Approximate values from a learned model for possibly hypothetical materials

CaAl5O7F3 (space group Cmc21), at 300 K; ML-DFT-r2SCAN; heat capacity weighted anharmonic linewidth percent of frequency: 2.42
BaSr7Hg8P7N (space group Cmc21), at 300 K; ML-r2SCAN+rVV10; heat capacity weighted anharmonic linewidth percent of frequency: 4.05
Sr5At2O9Cl2 (space group P63/mmc), at 300 K; ML-DFT-r2SCAN; heat capacity weighted anharmonic linewidth percent of frequency: 3.84
Tl2SrO2 (space group P63mc), at 300 K; ML-DFT-r2SCAN; heat capacity weighted anharmonic linewidth percent of frequency: 4.86
Sr5Cu6O14 (space group P-1), at 300 K; ML-r2SCAN+U; heat capacity weighted anharmonic linewidth percent of frequency: 3.49
praseodymium oxyselenide (space group P-3m1), at 300 K; ML-DFT-r2SCAN; heat capacity weighted anharmonic linewidth percent of frequency: 1.07
Rb3LaZnO4 (space group P-6m2), at 300 K; ML-DFT-r2SCAN; heat capacity weighted anharmonic linewidth percent of frequency: 4.76
CaHfWO6 (space group P42nm), at 300 K; ML-DFT-r2SCAN; heat capacity weighted anharmonic linewidth percent of frequency: 2.73
CuAuF4 (space group P-1), at 300 K; ML-DFT-r2SCAN; heat capacity weighted anharmonic linewidth percent of frequency: 5.85
SrLa3SbSe4 (space group R3), at 300 K; ML-r2SCAN+rVV10; heat capacity weighted anharmonic linewidth percent of frequency: 1.20
Zn2Cr(PO4)2 (space group P-1), at 300 K; ML-r2SCAN+U; heat capacity weighted anharmonic linewidth percent of frequency: 3.37
Ge3P4 (space group P-43m), at 300 K; ML-DFT-r2SCAN; heat capacity weighted anharmonic linewidth percent of frequency: 0.46
Nb2Sn2B2S9O3 (space group Pmma), at 300 K; ML-DFT-r2SCAN; heat capacity weighted anharmonic linewidth percent of frequency: 1.40
TlNi2IrO6 (space group R3), at 300 K; ML-r2SCAN+U; heat capacity weighted anharmonic linewidth percent of frequency: 1.85
CoPdNbO6 (space group C2/c), at 300 K; ML-r2SCAN+U; heat capacity weighted anharmonic linewidth percent of frequency: 1.52
AgScTiS4 (space group Imma), at 300 K; ML-DFT-r2SCAN; heat capacity weighted anharmonic linewidth percent of frequency: 4.57